1. MgBeS2 (space group Pna21): ML-r2SCANh clamped-ion dielectric permittivity ε(∞) 4.25
2. Mg2Ni3Al2 (space group No. 139): ML-r²SCAN predicted band-gap energy 0.00 eV
3. Zn3ScAlO6 (space group No. 160): ML-r²SCAN (remark: without LO-TO splitting) highest-frequency Γ mode without LO–TO splitting 704 cm⁻¹
4. ScZr2AlN (space group No. 123): ML-r²SCAN predicted band-gap energy 0.00 eV
5. zirconium silicon sulfide/1L-GeS contact: ML-r2SCAN+rVV10 with HSE06 band edges (remark: this method failed a lab check) electron injection barrier 1.60 eV
6. Ni5Se2 (space group C2/c), (111) surface: ML-RPBE E_ads(H) from RPBE -0.26 eV
7. a-Si0.7Sr0.3OxNy (N/(N+O) = 0.06): ML-r2SCAN with HSE06's shift (remark: a learned potential made the glass; this method failed a lab check) predicted band gap energy by the Tauc method 5.95 eV
8. nickel (001)/rock salt-type titanium carbide (001) interface: ML-r2SCAN+rVV10 (remark: this method failed a lab check) interfacial work of separation 3.61 J/m^2
9. amorphous Ca0.6Ti0.4O1.4/gallium nitride: ML-r2SCAN with hybrid band edges (remark: a learned potential made the glass; this method failed a lab check) conduction band discontinuity (insulator relative to the semiconductor) 1.55 eV
10. niobium (110) (Im-3m)/lithium hydroxide (001) (P4/nmm) interface: ML-r2SCAN+rVV10 with HSE06 band edges (remark: this method failed a lab check) electron injection barrier 1.45 eV
11. InAl2Sb3 (111) surface (space group No. 38): ML-r2SCAN+rVV10 surface formation energy 0.69 J/m^2
12. SbCuO(AsO4) (space group No. 2): ML-r²SCAN conduction-band effective mass 8.2 m₀
13. Y9Al7Mo3N20 (space group P1): ML-r²SCAN static dielectric constant ε0 22.1
14. V2WO8 (space group No. 8), Ni substitutional on O: ML-r2SCAN with HSE06 band edges (remark: further charges may be stable) (1+/0) charge transition level above the VBM 2.55 eV
15. Im-3m W(100) on P4/nmm LaCuOS(102): ML-r2SCAN+rVV10 (remark: this method failed a lab check) interfacial work of separation 2.48 J/m^2
16. lanthanum oxyorthosilicate (100) (P21/c) grown on barium aluminate (0001) (P6322): ML-r2SCAN+rVV10 with HSE06 band edges valence band lineup (film measured from the substrate) 0.37 eV
17. ZrSnAs4Se6S3 (space group No. 62): ML-r²SCAN direction-averaged coefficient of linear thermal expansion (CLTE) at 300 K 17.7 ppm/°C
18. Tc in the Cu matrix (T = 600 K): ML-r²SCAN ΔG_seg (bulk → GB) -0.30 eV
19. a-SiO2/a-HfO2 interface with Nb–Te oxide interlayer (cation ratio 75:25): ML-r²SCAN (remark: a learned potential made the glass; this method failed a lab check; the HfO2 is largely crystalline) threshold voltage shift -0.476 V
20. Hf3AlN (001) (Cmcm)/gadolinium orthogallate (110) (Pnma) junction: ML-r2SCAN+rVV10 (remark: this method failed a lab check) interfacial work of separation 2.80 J/m^2
21. Be8Ta3NbN12 (space group P1): ML-r²SCAN enthalpy of formation -1.18 eV/atom
22. potassium tantalate/Ba0.5Sr0.5TiO3 heterojunction, strained to KNbO3 (001): an ML model of a dielectric-dependent hybrid+SOC (remark: this method failed a lab check) conduction band lineup (second layer measured from the first layer) -0.11 eV
23. Nb2CS2/1L-PtSe2 contact: ML-r2SCAN+rVV10 unrelaxed interfacial cleavage energy 0.31 J/m^2
24. Sn (space group I41/amd), dilute P solute: ML-r²SCAN solution energy relative to the elemental solute 0.60 eV
25. I4/mcm Ta2B(001) on R-3 ZnTiO3(10-14): ML-r2SCAN+rVV10 (remark: this method failed a lab check) interfacial work of separation 2.95 J/m^2
26. Zn2Al2O5 (space group No. 12), antisite Zn on the Al sublattice, in the growth that favours it most: ML-r2SCAN with HSE06 band edges (remark: further charges may be stable) energy of defect formation with the Fermi level at the gap centre 0.27 eV
27. Ba3WO6 (space group R-3): ML-r2SCANh clamped-ion dielectric permittivity ε(∞) 3.73
28. barium zincate (10-10) (P3121) grown on gallium nitride (111)A (F-43m), lattice match 2: ML-r2SCAN+rVV10 with HSE06 band edges valence band lineup (film measured from the substrate) -0.69 eV
29. LaZn3P3 (space group P63/mmc), (0001) surface: ML-r²SCAN surface formation energy 0.50 J/m^2
30. KCu4Se3 (space group No. 123): ML-GGA-PBEsol bulk resistivity at room temperature 77 uOhm cm
31. Ca2GaSnN3 (space group No. 2), Sn-site vacancy: ML-DD-RSH-CAM (remark: further charges may be stable) (0/1-) charge transition level above the VBM 1.00 eV
32. copper niobate (space group No. 162): ML-r²SCAN B0 134 GPa